{"formula": "CoMgInTe3 (010)", "sg": "No. 8", "xc": "ML-r2SCAN+rVV10", "surface energy σ [J/m2]": 0.49}
{"formula": "Li2BaZn3 (100)", "sg": "No. 63", "xc": "ML-DFT-PBEsol", "surface energy σ [J/m2]": 0.64}
{"formula": "TiMoSi4 (20-1)", "sg": "No. 12", "xc": "ML-DFT (r2SCAN)", "surface energy σ [J/m2]": 1.93}
{"formula": "La4Y2Cd10RuAu7 (121)", "sg": "No. 71", "xc": "ML-DFT (r2SCAN)", "surface energy σ [J/m2]": 0.89}
{"formula": "Th3Mn (021)", "sg": "No. 63", "xc": "ML-DFT (r2SCAN)", "surface energy σ [J/m2]": 1.13}
{"formula": "K23InAt4S8Br4 (100)", "sg": "No. 2", "xc": "ML-DFT (r2SCAN)", "surface energy σ [J/m2]": 0.21}
{"formula": "Cr2Ir7Si2B9 (010)", "sg": "No. 63", "xc": "ML-DFT (r2SCAN)", "surface energy σ [J/m2]": 1.76}
{"formula": "IrNi14Ge (115)", "sg": "No. 123", "xc": "ML-RPBE", "surface energy σ [J/m2]": 1.64}
{"formula": "ZnAl2Br8 (31-1)", "sg": "No. 12", "xc": "ML-r2SCAN+rVV10", "surface energy σ [J/m2]": 0.11}
{"formula": "KSrCdGaS4 (010)", "sg": "No. 7", "xc": "ML-DFT (r2SCAN)", "surface energy σ [J/m2]": 0.37}
{"formula": "TiGe3", "sg": "Pm-3m", "case": "(211) surface", "xc": "ML-DFT (r2SCAN)", "surface energy σ [J/m2]": 0.51}
{"formula": "YIrSb", "sg": "P63/mmc", "case": "(10-10) surface", "xc": "ML-DFT (r2SCAN)", "surface energy σ [J/m2]": 1.29}